Estimates, from a fitted model

# ML-estimated thermal conductivity [W/(m K)]; ML-estimated coefficient of linear thermal expansion [10⁻⁶/K]; ML-estimated melting temperature [kelvin]; ML-estimated volume per atom [Å³]
Ga2Co: 34.8, 14.1, 1082, 14.3
OsCd2S6: 3.15, 9.6, 1149, 20
Mg1.5Tm0.001Mo0.499O4: 3.26, 13.2, 1278, 13.1
SrMn2Bi2: 3.30, 13.9, 1232, 29
Cd0.45Hg0.55Se: 1.16, 3.6, 1162, 28
Bi5Gd3Se12 [Ia-3d]: 0.65, 12.7, 1339, 28
PdBiCd: 23.5, 18.3, 804, 21
RuAg18Cd3Na2O15: 0.96, 14.6, 1009, 15.3